Estimates, from a fitted model

# ML-estimated bulk modulus B [GPa]; ML-estimated highest phonon frequency [meV]
Sc₄SiC₄, 140 104
Zr₁.₈₆Cu₀.₇₅K₀.₂₅S₄, 66 49.0
Cd(CO)₂, 61 235
ScSiTe3, 30 62.7
Re₂GeC, 280 82.7
Cd0.04Cr0.96As2, 120 38.7
TiZrGaSi, 130 48.7
Ti₀.₃₇V₀.₆₃, 130 36.8
NaLi₄InGe₄O₁₂, 71 108
Sr(CO)₂, 56 247
Ba₂InF₇, 55 64.0
CsN₁₀, 14 286
K₄Ca₉Ga₆HgP₁₄, 48 44.8
fluorine (F), 4.0 137
Zn10SnAs6P2, 65 38.5
GdTaSe₄, 55 30.9
tellurium tetrabromide (TeBr₄), 10 28.1
Bi₂Te₁.₇₅Se₁.₀₁₁₅O₀.₁₇₈₅, 41 26.9
TlRh₀.₇₅Cr₀.₂₅O₃, 160 86.0
GdZn₃, 71 24.5
Hg₃BrO, 35 54.1
Cd₂GeS₄, 44 49.8
CsO3 (space group I4/mcm), 16 147
magnesium monohydride (MgH), 43 115